Machine-learning estimates, not calculations

[surrogate HSE06 hybrid DFT] alpha-Al2O3 (R-3c), interstitial Al next to interstitial Co: binding energy (Alᵢ• + Coᵢ′ → (Alᵢ–Coᵢ)×, positive if bound) = 1.94 eV
[ML-HSE06 hybrid DFT] m-HfO₂, complex of substitutional C on the Hf site and the F interstitial (C(Hf)–Fᵢ): binding energy (C(Hf)• + Fᵢ• → (C(Hf)–Fᵢ)••, positive if bound) = 1.1 eV
[ML-predicted HSE06 hybrid DFT] 4H-SiC (P6₃mc), complex of substitutional As on the Si site and substitutional Ge on the C site (AsSi–GeC): binding energy (As(Si)• + Ge(C)× → (As(Si)–Ge(C))•, positive if bound) = 0.26 eV
[ML-HSE06 hybrid DFT] bixbyite In₂O₃ (Ia3̄), complex of substitutional Ca on the In site and substitutional N on the O site (CaIn–NO): binding energy (Fermi level at the host's own trapped hole's level, positive if bound) = 1.95 eV
[surrogate HSE06 hybrid DFT] beta-Si₃N₄, complex of substitutional C on the N site and substitutional Li on the Si site (CN–LiSi): binding energy (neutral pair from neutral constituents, positive if bound) = 2.91 eV
[ML-predicted HSE06 hybrid DFT] m-ZrO₂, complex of substitutional N on the O site and the O self-interstitial (N(O)–Oᵢ): binding energy (Fermi energy at the conduction band edge, positive if bound) = -0.28 eV
[surrogate HSE06 hybrid DFT] InGaZnO4 (P2/m), As on O's site next to interstitial H, an ordered alloy: binding energy (As(O)••••• + Hᵢ• → (As(O)–Hᵢ)••••••, positive if bound) = -1.55 eV
[ML-estimated HSE06 hybrid DFT] diamond cubic Si, complex of a substitutional Be dopant and a substitutional Sb dopant (BeSi–SbSi): binding energy (neutral pair from neutral constituents, positive if bound) = 2.28 eV
[ML-estimated HSE06 hybrid DFT] monoclinic Ga₂O₃, complex of substitutional As on the O site and an O-on-Ga antisite (AsO–OGa): binding energy (As(O)••• + O(Ga)• → (As(O)–O(Ga))••••, positive if bound) = 3.35 eV
[ML-HSE06 hybrid DFT] h-BN (P6₃/mmc), complex of substitutional K on the B site and substitutional Mg on the B site (KB–MgB): binding energy (K(B)′ + Mg(B)′ → (K(B)–Mg(B))′′, positive if bound) = 0.75 eV
[ML-estimated HSE06 hybrid DFT] zinc-blende InP, complex of substitutional Lu on the In site and substitutional O on the P site (LuIn–OP): binding energy (Lu(In)× + O(P)• → (Lu(In)–O(P))•, positive if bound) = 0.52 eV
[estimated HSE06 hybrid DFT] C (Fd-3m), Zn on C's site next to interstitial Ni: binding energy (Zn(C)′′ + Niᵢ× → (Zn(C)–Niᵢ)′′, positive if bound) = 1.22 eV
[estimated HSE06 hybrid DFT] hexagonal GaN, complex of the Cl interstitial and the Li interstitial (Clᵢ–Liᵢ): binding energy (Clᵢ• + Liᵢ• → (Clᵢ–Liᵢ)••, positive if bound) = -0.06 eV
[ML-predicted HSE06 hybrid DFT] wurtzite AlN, complex of substitutional In on the Al site and substitutional P on the N site (InAl–PN): binding energy (In(Al)× + P(N)• → (In(Al)–P(N))•, positive if bound) = 0.08 eV
[ML-predicted HSE06 hybrid DFT] rhombohedral LaAlO₃ (R3̄c), complex of substitutional Sn on the La site and substitutional Ta on the Al site (SnLa–TaAl): binding energy (Sn(La)′ + Ta(Al)•• → (Sn(La)–Ta(Al))•, positive if bound) = 0.69 eV
[ML-HSE06 hybrid DFT] cubic GaAs, complex of substitutional Re on the Ga site and the Li interstitial (Re(Ga)–Liᵢ): binding energy (neutral pair from neutral constituents, positive if bound) = 0.61 eV